Estimates, from a fitted model

For each compound: ML-estimated Young's modulus [GPa]; ML-estimated compression modulus [GPa]
LiCdSe4As: 33.5 28.1
LaNi2PO: 156 123
ZrAlMo (#63): 196 147
Hf0.41Nb0.59B2: 541 273
ZrNiBi: 134 110
Eu0.2Ba0.8: 14.2 9.8
Ti0.41V0.59C: 483 261
La6Ni6As17: 124 99